# ML estimates for real and hypothetical materials (not simulated directly)

Q: What does ML-r2SCAN meta-GGA give for Sn₄SF₆ (space group Cmc2₁)?
A: The optical dielectric constant calculated with r2SCAN is 4.2.

Task: estimate the ML-r2SCAN+rVV10 result for the (010) Zn₃TeSe₂ surface (space group Cc) (from the bulk band edges).
Answer: IP 5.7 eV

Task: estimate the ML-r2SCAN+rVV10 with HSE06 band edges result for hexagonal Ru(0001) on tetragonal PbTiO₃(100) (remark: this method failed a lab check).
Answer: Schottky barrier Φ_n 0.6 eV

Q: What does ML-r2SCAN+rVV10 give for a cubic ZrRu(100)/hexagonal MoTe₂(0001) stack (remark: this method failed a lab check)?
A: The W_sep is 1.7 J/m^2.